Within ML-r2SCAN+U and HSE06, Zn2Co5P4S14O4 (P2221) is found to have a position of the strongest infrared absorption band of 818 cm^-1. FeSb2Te4 (Pnma) was studied in ML-r2SCAN and HSE06, where its position of the strongest infrared absorption band equals 90 cm^-1. Within ML-r2SCAN+rVV10 and r2SCAN, Ag2CdSiSe2S2 (C2) is found to have a position of the strongest infrared absorption band of 484 cm^-1. boron trisulfide (C2/m) was studied in ML-r2SCAN+rVV10 and r2SCAN, where its position of the strongest infrared absorption band equals 812 cm^-1. Within ML-r2SCAN+U and PBEsol+U, Bi2MgMnO6 (R3) is found to have a position of the strongest infrared absorption band of 331 cm^-1. Within ML-r2SCAN and HSE06, magnesium diarsenate (C2/c) is found to have a position of the strongest infrared absorption band of 811 cm^-1. Within ML-r2SCAN+U and PBEsol+U, YCoB2O6 (C2/c) is found to have a position of the strongest infrared absorption band of 1164 cm^-1. MgO4V2 (P2_1/m) was studied in ML-r2SCAN+U and HSE06, where its position of the strongest infrared absorption band equals 440 cm^-1. Within ML-DFT-r2SCAN, Sr(TeF3)2 (Pa-3) is found to have a position of the strongest infrared absorption band of 392 cm^-1. Cr2O9Sc4 (P-3c1) was studied in ML-DFT-r2SCAN, where its position of the strongest infrared absorption band equals 430 cm^-1. Within ML-DFT-r2SCAN, Bi6O31Sr4Ti9 (I-4m2) is found to have a position of the strongest infrared absorption band of 176 cm^-1. Cd2Hg3Rb5Tb5Te15 (Immm) was studied in ML-r2SCAN+rVV10 and r2SCAN, where its position of the strongest infrared absorption band equals 101 cm^-1. Cu2BaSnSe4 (I-4) was studied in ML-r2SCAN+rVV10 and r2SCAN, where its position of the strongest infrared absorption band equals 203 cm^-1. Within ML-r2SCAN+rVV10 and r2SCAN, Ba2PSbZn (Cmc2_1) is found to have a position of the strongest infrared absorption band of 256 cm^-1. Within ML-r2SCAN and PBEsol+U, Zn2AlCo3Se8 (R-3m) is found to have a position of the strongest infrared absorption band of 287 cm^-1. Within ML-r2SCAN+U+rVV10 and PBEsol+U, CsKSSeSiTe (Pmm2) is found to have a position of the strongest infrared absorption band of 493 cm^-1. Al2BaBi2O7 (C2) was studied in ML-DFT-r2SCAN, where its position of the strongest infrared absorption band equals 732 cm^-1. CaCoO8Ti2 (P1) was studied in ML-r2SCAN+U and HSE06, where its position of the strongest infrared absorption band equals 549 cm^-1. Within ML-r2SCAN+rVV10 and r2SCAN, BiInS3 (Ama2) is found to have a position of the strongest infrared absorption band of 140 cm^-1. B3La2Na3O9 (Amm2) was studied in ML-DFT-r2SCAN, where its position of the strongest infrared absorption band equals 1251 cm^-1. AgCuS4SiZn (I-4) was studied in ML-DFT-r2SCAN, where its position of the strongest infrared absorption band equals 467 cm^-1. Within ML-DFT-r2SCAN, AcMg2TaN4 (Pmn21) is found to have a position of the strongest infrared absorption band of 620 cm^-1. Within ML-r2SCAN+rVV10 and r2SCAN, K2Mn3Se4 (Fddd) is found to have a position of the strongest infrared absorption band of 208 cm^-1. Within ML-r2SCAN+rVV10 and r2SCAN, Sr2Te3Zn (Pnma) is found to have a position of the strongest infrared absorption band of 121 cm^-1. BaF6W (R-3) was studied in ML-r2SCAN+U and HSE06, where its position of the strongest infrared absorption band equals 492 cm^-1. Mg2In2O5 (Ima2) was studied in ML-DFT-r2SCAN, where its position of the strongest infrared absorption band equals 397 cm^-1. BaO4Sb2 (P2_1/c) was studied in ML-DFT-r2SCAN, where its position of the strongest infrared absorption band equals 406 cm^-1. Within ML-DFT-r2SCAN, Ba3Sr3Sc2Rh2O12 (Pm) is found to have a position of the strongest infrared absorption band of 517 cm^-1. Within ML-r2SCAN and HSE06, F6KRh (R-3) is found to have a position of the strongest infrared absorption band of 608 cm^-1. K5O4PTe (P1) was studied in ML-DFT-r2SCAN, where its position of the strongest infrared absorption band equals 1030 cm^-1. Ga2O9V4 (C2/c) was studied in ML-r2SCAN+U and HSE06, where its position of the strongest infrared absorption band equals 460 cm^-1. CsFe3H6O14S2 (R-3m) was studied in ML-r2SCAN+U and HSE06, where its position of the strongest infrared absorption band equals 1767 cm^-1.